Compound, Theory, Remark, Tensile modulus [GPa]
melt-quenched amorphous Ga0.09Sn0.07Ge0.32Te0.52, ML-r2SCAN+rVV10, a learned potential made the glass, 28.9
amorphous Co61Zr14Hf25, ML-r²SCAN, a learned potential made the glass; the modulus is about 15% above a fully relaxed glass's, 116
melt-quenched amorphous Ta0.76W0.18Zr0.06O2.56, ML-r2SCAN+rVV10, a learned potential made the glass, 77
amorphous S57Ti39P4 oxide, ML-r2SCAN+rVV10, a learned potential made the glass, 58
a-Al0.63Ta0.23Ni0.09W0.05, ML-r²SCAN, a learned potential made the glass; the modulus is about 15% above a fully relaxed glass's, 147
melt-quenched amorphous Al0.38Si0.26As0.36, ML-r2SCAN+rVV10, a learned potential made the glass, 74
amorphous Hf48Si28Y24 oxide, ML-r2SCAN+rVV10, a learned potential made the glass, 114
melt-quenched amorphous Ag0.15Si0.25Se0.6, ML-r2SCAN+rVV10, a learned potential made the glass, 23.3
amorphous Zn53Sn30W10K7 oxide, ML-r2SCAN+rVV10, a learned potential made the glass, 92
amorphous Sb16Ge12Te61Se11, ML-r2SCAN+rVV10, a learned potential made the glass, 20.0
amorphous Zr49Si26Ti16Cu9, ML-r²SCAN, a learned potential made the glass; the modulus is about 15% above a fully relaxed glass's, 115
"melt-quenched amorphous SiLaYOxNy (Si:La:Y = 70:20:10, O:N = 50:50)", ML-r2SCAN+rVV10, a learned potential made the glass, 124
amorphous Sr31B28Al23Si18 oxynitride with 5% N, ML-r2SCAN+rVV10, a learned potential made the glass, 61
melt-quenched amorphous Zr0.74Ba0.12Ta0.09Y0.05O1.9, ML-r2SCAN+rVV10, a learned potential made the glass, 113
melt-quenched amorphous Hf0.55Zr0.32B0.13O1.935, ML-r2SCAN+rVV10, a learned potential made the glass, 137
melt-quenched amorphous La0.52Ti0.48O1.74, ML-r2SCAN+rVV10, a learned potential made the glass, 93
amorphous Fe72B10Nb18, ML-r²SCAN, a learned potential made the glass; the modulus is about 15% above a fully relaxed glass's, 147
"melt-quenched amorphous NbSiOxNy (Nb:Si = 69:31, O:N = 68:32)", ML-r2SCAN+rVV10, a learned potential made the glass, 108
melt-quenched amorphous La0.4Sr0.37Mg0.23O1.2, ML-r2SCAN+rVV10, a learned potential made the glass, 68
melt-quenched amorphous Si0.81Al0.13Mg0.06O1.875, ML-r2SCAN+rVV10, a learned potential made the glass, 73
"melt-quenched amorphous AlSiBOxNy (Al:Si:B = 50:35:15, O:N = 59:41)", ML-r2SCAN+rVV10, a learned potential made the glass, 158
melt-quenched amorphous Sn0.77Mg0.13In0.1O1.82, ML-r2SCAN+rVV10, a learned potential made the glass, 128
melt-quenched amorphous In0.09Si0.29Se0.62, ML-r2SCAN+rVV10, a learned potential made the glass, 17.4
melt-quenched amorphous P0.44Si0.27Ge0.2In0.09O2.175, ML-r2SCAN+rVV10, a learned potential made the glass, 57
"melt-quenched amorphous SiZrOxNy (Si:Zr = 87:13, O:N = 45:55)", ML-r2SCAN+rVV10, a learned potential made the glass, 162
melt-quenched amorphous Zr0.54C0.46 (mass density 2.617 g cm⁻³), ML-r2SCAN+rVV10, a learned potential made the glass, 193
melt-quenched amorphous Ga0.42Ta0.39Si0.15Hf0.04O1.985, ML-r2SCAN+rVV10, a learned potential made the glass, 85
amorphous Si73Ta27 oxide, ML-r2SCAN+rVV10, a learned potential made the glass, 68
"melt-quenched amorphous SiBZrOxNy (Si:B:Zr = 66:25:9, O:N = 49:51)", ML-r2SCAN+rVV10, a learned potential made the glass, 133
amorphous B44Si41Sc15 oxynitride with 34% N, ML-r2SCAN+rVV10, a learned potential made the glass, 91
a-Co0.6Fe0.06B0.34, ML-r²SCAN, a learned potential made the glass; the modulus is about 15% above a fully relaxed glass's, 213
melt-quenched amorphous Si0.35Ge0.24In0.24Al0.17O1.795, ML-r2SCAN+rVV10, a learned potential made the glass, 78